Estimates for ideal, clean interfaces

Compound, Method, Remark, Work of separation [J/m²]
SmRh(110) grown on trigonal SiO2(01-11), ML-estimated r2SCAN+rVV10, this method failed a lab check: work of separation, 2.49
LaZn5(0001) grown on ZrTe2(0001), ML-estimated r2SCAN+rVV10, -, 0.85
Hf(0001) grown on NdGa2(0001), ML-estimated r2SCAN+rVV10, -, 3.28
PrB6(111) grown on Na(110), ML-estimated r2SCAN+rVV10, -, 0.9
YbIn(110) grown on Rb2PbCl6(110), ML-estimated r2SCAN+rVV10, this method failed a lab check: work of separation, 2.37
BaHI(001) grown on ScN(100), ML-estimated r2SCAN+rVV10, -, 0.32
Ba2PCl(0001) grown on Hf2N2S(0001), ML-estimated r2SCAN+rVV10, -, 0.4
Sc2C(0001) grown on VNi3(001), ML-estimated r2SCAN+rVV10, -, 3.75
W5Si3(101) grown on Hf(0001), ML-estimated r2SCAN+rVV10, -, 4.6
I41/amd YSi2(103) on Pm-3m SrHg(110), ML-estimated r2SCAN+rVV10, -, 1.38
P-3m1 Co2AlSi2(11-20) on Pm-3m LuMg(100), ML-estimated r2SCAN+rVV10, -, 3.16
Sc(0001) on RuB2(210) (ruthenium diboride structure), ML-estimated r2SCAN+rVV10, "this method has passed no lab check, and failed one on pairs that react", 4.38
I4/mcm CoSn2(100) on Fddd TiSi2(010), ML-estimated r2SCAN+rVV10, -, 2.23
Ir(111) grown on Ta4N5(100), ML-estimated r2SCAN+rVV10, -, 3.82
Ba3SnO(111) grown on Sc2C(10-10), ML-estimated r2SCAN+rVV10, -, 1.59
cubic CsPbBr3(100) grown on SnSe(010) [Cmcm], ML-estimated r2SCAN+rVV10, -, 0.38
YAg(111) grown on Ru4Si3(010), ML-estimated r2SCAN+rVV10, -, 2.79
Ti2InN(0001) grown on CaCd2P2(0001), ML-estimated r2SCAN+rVV10, this method failed a lab check: work of separation, 2.4
Pd(100) grown on Co2FeAl(111), ML-estimated r2SCAN+rVV10, -, 3.84
andalusite-structured Al2SiO5(101)–Mo(110) interface, ML-estimated r2SCAN+rVV10, this method failed a lab check: a work of adhesion's change between two substrates, 1.41
Ti3B4(001) grown on ZrRh3(100), ML-estimated r2SCAN+rVV10, -, 5.1
Au(100) grown on Gd3BiO3(100), ML-estimated r2SCAN+rVV10, this method failed a lab check: work of separation, 1.48
Cu2SnTe3(101) grown on Sb2Te3(0001), ML-estimated r2SCAN+rVV10, this method failed a lab check: work of separation, 0.4
WN(10-10) grown on CoGa(110), ML-estimated r2SCAN+rVV10, -, 1.7
Mo3Ge(111) grown on Co2FeSi(111), ML-estimated r2SCAN+rVV10, -, 6.11
Pmmn Cu3Ge(100) on Pm-3m NiAl(111), ML-estimated r2SCAN+rVV10, -, 3.07
C-ended antiperovskite-structured Ti3AlC(001)–RuAl(110) interface, ML-estimated r2SCAN+rVV10, "this method has passed no lab check, and failed one on pairs that react", 4.12
V2O5(001) grown on Si2CN4(100), ML-estimated r2SCAN+rVV10, -, 0.49
Pm-3m MgPd(111) on P63/mmc Tl(0001), ML-estimated r2SCAN+rVV10, -, 1.86
P-6m2 MoC(10-11) on Fm-3m Au(110), ML-estimated r2SCAN+rVV10, -, 2.76
rock salt-structured NaF(110)–Sr(001) interface, ML-estimated r2SCAN+rVV10, this method failed a lab check: a work of adhesion's change between two substrates, 0.81
P63/mcm Zr5Si3(10-10) on P-6m2 NbN(10-11), ML-estimated r2SCAN+rVV10, -, 3.6